Neither calculated nor measured, every value below is a machine-learned model's estimate of what the named method would find. Some random noise has been added.

The predicted work of separation for the TiAl (101)/Hf-terminated SrHfO3 (101) interface with Mn at a coverage of 0.45 ML (remark: this method failed a lab check: a work of adhesion's change between two substrates), using surrogate r2SCAN+rVV10, is 2.24 J m-2.
Surrogate r2SCAN+rVV10 puts the work of adhesion (energy per area to part the interface into relaxed surfaces, leaving the impurity where the energy is lower) for an overlayer of TiN (001) on MoB (112) with Mn impurities at 6.5e14 cm⁻² at the buried interface (remark: this method has passed no lab check, and failed one on pairs that react) at about 3.3 J m-2.
We consider the Pb (001)/TiO2-terminated SrTiO3 (001) interface with S at a dose of 7.4e14 cm^-2 (remark: this method failed a lab check: a work of adhesion's change between two substrates), for which the surrogate r2SCAN+rVV10 work of separation is about 0.4 J m-2.
Entry for the Sb (0001)/AlN (11-20) interface with F at 1.29 monolayer coverage (remark: this method failed its lab check): surrogate r2SCAN+rVV10 relaxed work of separation (cost per unit area of detaching the film, with the impurity on the more favourable face) = 0.4 J m-2.
Checked the surrogate r²SCAN relaxed work of separation (impurity left on the energetically preferred surface) for an overlayer of CuPd (110) on MgF2 (101) with a sheet density of 3.0e14 S atoms per cm² at the buried interface (remark: not checked against measurements) and got 0.1 J m-2.
If you need the relaxed separation work for the Ir (001)/RuO2 (110) stack with a sheet density of 6.4e14 C atoms per cm² between the layers (remark: not checked against measurements), surrogate r²SCAN gives about 1.3 J m-2.
With surrogate r2SCAN+rVV10, the relaxed separation work for Cr (110) on TiSi-terminated Ti5Si3 (10-11) with 0.45 ML of N where the two meet (remark: this method has passed no lab check, and failed one on pairs that react) is 2.86 J m-2.
The relaxed work of adhesion for the Au (001)/NaF (001) boundary decorated with P at 11.5 atoms per nm² (remark: not checked against measurements), according to surrogate r²SCAN, is 0.19 J m-2.
At the surrogate r²SCAN level, the relaxed separation work for a layer of Cu3Au (111) on a substrate of Ni2Si (101) with F at an areal density of 3.2 nm^-2 sandwiched between them (remark: not checked against measurements) is 1.52 J m-2.
